Estimates for ideal, clean interfaces

compound  method  remark  ideal work of separation [J/m^2]
Al3Sc(111)–B-terminated YB2(0001) interface  ML-predicted r²SCAN+rVV10  this method has passed no lab check, and failed one on pairs that react  4.3
monoclinic TaTe2(20-1)/cubic HfRu(100)  ML-predicted r²SCAN+rVV10  -  2.3
hexagonal LaCu2(10-11)/tetragonal TiGa3(001)  ML-predicted r²SCAN+rVV10  -  2.4
Re(0001)–VB(101) interface  ML-predicted r²SCAN+rVV10  this method has passed no lab check, and failed one on pairs that react  4.8
I4/mcm Ta2Si(112) on P4/mmm FeNi(101)  ML-predicted r²SCAN+rVV10  -  4.4
P4/mmm K2PtCl4(001) on Pn-3m Ag2O(110)  ML-predicted r²SCAN+rVV10  -  0.8
PbFCl-type LaSF(001)/tetragonal SmSF(001)  ML-predicted r²SCAN+rVV10  -  1.2
I4/mmm Y2BiO2(001) on P-421c Pd4Se(110)  ML-predicted r²SCAN+rVV10  -  3.4
CuZn(110)–Al-terminated AlB2(0001) interface  ML-predicted r²SCAN+rVV10  this method has passed no lab check, and failed one on pairs that react  2.6
zinc-blende BeTe(100)/cubic SrZrO3(100)  ML-predicted r²SCAN+rVV10  -  1.9
CsCl-type SmRh(100)/fcc Ni(111)  ML-predicted r²SCAN+rVV10  -  3.9
R-3c LaAlO3(01-12) on R-3m RbLaO2(10-14)  ML-predicted r²SCAN+rVV10  -  1
cubic SrMg(100)/hexagonal NbSi2(0001)  ML-predicted r²SCAN+rVV10  -  2
Pnma Ni2Ge(100) on Pm-3m Cu3Au(100)  ML-predicted r²SCAN+rVV10  -  3.2
orthorhombic Sr2Nb2O7(010)/rhombohedral KTbS2(10-14)  ML-predicted r²SCAN+rVV10  -  0.7
tetragonal CuAl2(110)/cubic YPt3(111)  ML-predicted r²SCAN+rVV10  -  3.5
rock-salt NdTe(100)/cubic GaSb(110)  ML-predicted r²SCAN+rVV10  this method failed a lab check: work of separation  0.8
cubic HfRu(111)/fcc Au(100)  ML-predicted r²SCAN+rVV10  -  3.5
MAX-phase Ti2GaN(0001)/trigonal CaI2(0001)  ML-predicted r²SCAN+rVV10  this method failed a lab check: work of separation  0.3
Pb(001) on NbC(001) (rock salt structure)  ML-predicted r²SCAN+rVV10  this method has passed no lab check, and failed one on pairs that react  0.9
orthorhombic PdSi(011)/cubic CaS(100)  ML-predicted r²SCAN+rVV10  this method failed a lab check: work of separation  0.7
rhombohedral Ni3Se2(10-11)/NaTl-type LiGa(100)  ML-predicted r²SCAN+rVV10  -  1.6
R-3m Sb(0001) on Pnma Sn2S3(101)  ML-predicted r²SCAN+rVV10  this method failed a lab check: work of separation  0.2
tetragonal Ti4O5(001)/hexagonal Be(10-11)  ML-predicted r²SCAN+rVV10  -  2.4